1. Pd3PtSr8 [#166]: ML-r²SCAN+rVV10 transverse elastic wave velocity vt 1.55 km/s
2. F34La6SnSr7Te [#148]: ML-r2SCAN band gap pressure coefficient 40 meV/GPa
3. BaS5Zn4 [#115]: ML-r²SCAN+rVV10 cohesive energy per atom 3.63 eV atom⁻¹
4. BiIr2SbSe2 [P21]: ML-HSE06+D3 predicted minimum direct energy gap 1.42 eV
5. Cr5IrY3 [#38]: ML-r2SCAN ε2 at 633 nm 20.5
6. B4ScV [#55]: ML-r2SCAN Poisson's coefficient ν 0.138
7. BaSn4O9 [C2/m]: ML-r2SCAN E-modulus 118 GPa
8. NdNaNi2F8 [I-4]: ML-r2SCAN effective mass of electrons in the (001) plane 12.9 m_0
9. C12H8AgTc3O5 [#2]: ML-r²SCAN + SOC conduction-band spin splitting 0.0 meV
10. CdP4Si2Zn [#82], interstitial hydrogen, at the chemical potential limit most favorable to the defect: ML-r²SCAN with HSE06 band edges (remark: further charges may be stable) defect formation energy at the valence band maximum (q = +1) 0.46 eV
11. CaCr11Mo [#44]: ML-r2SCAN mean atomic volume 14.8 Å^3/atom
12. Ba8Ca7CuO16 [#69]: ML-r²SCAN0 energy by which FM order is favored over the best competing order -1 meV per magnetic atom
13. TiTa2Te6 [C2/m]: ML-r²SCAN+rVV10 interband contribution to ε2 at 3 eV 8.0
14. TaGa3Al2 [P4/mmm]: ML-r2SCAN resistivity–mean free path product along the best axis 10.7 ×10⁻¹⁶ Ω m²
15. Au6YZn [#12]: ML-r2SCAN bulk modulus −V(∂P/∂V) 122 GPa
16. CoF6LiRb2 [#71]: ML-HSE06 predicted minimum direct energy gap 4.06 eV
17. AsLa4NbO13Zn3 [#146]: ML-DD-r²SCANH with spin-orbit coupling DD-r2SCANH minimum direct gap minus fundamental gap 0.224 eV
18. BiO6Sb3 [#166], interstitial oxygen, at the chemical potential limit most favorable to the defect: ML-r²SCAN+rVV10 with HSE06 band edges (remark: further charges may be stable) defect formation energy at the valence band maximum (q = +2) 0.04 eV
19. LiO10PrSe4 [#30]: ML-r²SCAN+U and HSE06 elastic tensor component C66 28.3 GPa
20. DyZrSb [I4/mmm]: ML-r²SCAN+rVV10 Debye temperature (ΘD) 262 K
21. CdF10Mg2Tc [#12]: ML-r²SCAN shifted to the HSE06 gap coefficient of direct absorption for 589 nm light 0.0 per μm
22. PbMg2S4 [Pnma]: ML-r²SCAN shifted to the HSE06 gap static electronic birefringence 0.125
23. AgPdScZn2 [#12]: ML-r2SCAN elastic tensor component C11 160 GPa
24. double perovskite Ca2GaNbO6: ML-r2SCAN highest phonon frequency ω_max 809 cm⁻¹